Calculated results with some random noise added

With approximate HSE06, we obtain for the Mg_In–Mo_In complex in bixbyite indium sesquioxide in Ia-3 a pair binding energy (Fermi energy at mid-gap, isolated defects minus complex) of 1.37 eV.
With approximate HSE06, we obtain for C on N's site next to Zn on Al's site in wurtzite AlN in P63mc a pair binding energy (C_N (q = -1) + Zn_Al (q = -1) ⇌ (C_N–Zn_Al) (q = -2), isolated defects minus complex) of -0.68 eV.